compound; symmetry; system; functional; remark; result
R-3m PdCoO2(01-12) on I41/a BaWO4(001); -; -; ML-r2SCAN+rVV10 with HSE06 band edges; this method failed a lab check; electron barrier 2.5 eV
Fm-3m BaF2(110) on R-3c LaAlO3(10-14); -; -; ML-r2SCAN+rVV10 with HSE06 band edges; -; valence offset (film less substrate) -2.9 eV
GaAlSb2; P-4m2; Ni on Sb's site; ML-DFT-HSE06; further charges may be stable; transition level above valence band (0/-1) 0.1 eV
amorphous SiBON (33.9 at.% Si, 4.2 at.% B, 37.8 at.% O and 24.2 at.% N); -; -; ML-r2SCAN+rVV10; a learned potential made the glass; density 2.5 g/cm³
rhombohedral Mg2NiWO6; R3; -; ML-r2SCAN+U+rVV10, with HSE06's ε∞; -; static permittivity 15
orthorhombic CdNSiO4; Imma; -; ML-DFT-r2SCAN; -; estimated band gap 1.7 eV
single-layer PtS2 supported on Ir (111); -; -; ML-r2SCAN+rVV10 with HSE06 band edges; this method failed a lab check; electron barrier 1.3 eV
amorphous TaGeON (17.3 at.% Ta, 14.1 at.% Ge, 63.1 at.% O and 5.5 at.% N); -; -; ML-DFT-r2SCAN; a learned potential made the glass; formation energy -2.4 eV/atom
LuGa7Nb8O32; Cm; -; ML-r2SCANh; -; energy of formation -2.7 eV per atom
trigonal InTiTaO6; P-31c; -; ML-DFT-r2SCAN; without LO-TO splitting; top optical phonon 768 cm⁻¹
tetragonal Ba2Rh4PtGe3; P-4m2; -; ML-DFT-r2SCAN; -; estimated band gap 0.0 eV
tetragonal Mn3Co4Ga; I4/mmm; -; ML-DFT-r2SCAN; -; estimated band gap 0.0 eV
cubic Ga2Mn2O7; Fd-3m; -; ML-r2SCAN+U; -; mean electron mass 1.0 electron masses
tetragonal MnFe2Rh3; P4/mmm; -; ML-DFT-r2SCAN; -; plasma frequency 4.5 eV
monoclinic Co5(TeO3)4Br2; C2/c; -; ML-r2SCAN+U; -; energy of formation -1.2 eV per atom
single-layer ZrS3 supported on Sn (101); -; -; ML-r2SCAN+rVV10 with HSE06 band edges; this method failed a lab check; electron barrier 0.1 eV
amorphous silicon germanium oxide (Si0.74Ge0.26O2); -; -; ML-DFT-r2SCAN; a learned potential made the glass; static dielectric constant 4.2
triclinic Ti5W4O12(PO4)7; P1; -; ML-r2SCAN+U; -; shear modulus 46 GPa
amorphous Ga0.8Hf0.2O1.6 on AlGaAs2; -; -; ML-r2SCAN with hybrid band edges; "a learned potential made the glass; this method failed a lab check"; electron barrier -0.3 eV
triclinic EuCo5O12; P-1; -; ML-r2SCAN+U+rVV10; -; hole mass 6 m_e
PdGe deposited on GaP (001); -; -; ML-DFT-r2SCAN; -; interface energy 1.0 J/m²
Ti alloyed with Co (T = 400 K); -; -; ML-DFT-r2SCAN; -; free energy of segregation to grain boundaries -0.7 eV
tetragonal AgCoAsO4; I-4; -; ML-r2SCAN+U; -; hole mass 5 m_e
tetragonal ScSe4; P4/mcc; -; ML-PBEsol with spin–orbit coupling; -; resistivity at 300 K 66 μΩ cm